Surrogate-model predictions

tetragonal tantalum phosphide (101) grown on fcc lead(100); surrogate r2SCAN+rVV10; work of separation per unit area: 1.65 J m⁻²
P4/mbm YB4(100) on I41/a ZrGeO4(001); surrogate r2SCAN+rVV10 (remark: this method failed a lab check: work of separation); work of separation per unit area: 1.54 J m⁻²
trigonal CuScS₂(112̄0) grown on hexagonal molybdenum diselenide (0001); surrogate r2SCAN+rVV10; work of separation per unit area: 0.41 J m⁻²
titanium disilicide (001) [Cmcm] grown on cubic actinium dihydride (110); surrogate r2SCAN+rVV10; work of separation per unit area: 1.26 J m⁻²
delafossite PtCoO₂(112̄0) grown on cubic SrHg(110); surrogate r2SCAN+rVV10; work of separation per unit area: 2.28 J m⁻²
rhombohedral diyttrium carbide (101̄4) grown on rhombohedral lanthanum aluminate (011̄2); surrogate r2SCAN+rVV10 (remark: this method failed a lab check: work of separation); work of separation per unit area: 1.52 J m⁻²
Ni(111) on NbB(111) (CrB structure); surrogate r2SCAN+rVV10 (remark: this method has passed no lab check, and failed one on pairs that react); interface separation energy: 4.63 J m⁻²
hexagonal LaCu₂(0001) grown on cubic iron(110); surrogate r2SCAN+rVV10; work of separation per unit area: 2.93 J m⁻²